Approximate values from a learned model for real and hypothetical materials (not first-principles results)

With ML-r2SCAN+rVV10 with HSE06 band edges, we obtain for P-3m1 MgCl2(0001) on I41/a BaMoO4(101) a valence offset (film less substrate) of -2.30 eV.
With ML-r2SCAN, quasi-harmonic to first order, we obtain for Sr₄Y₁₈Fe₄Mo₅O₄₆ in #28 a mean linear thermal expansion at 300 K by r2SCAN of 8.2 10⁻⁶/K.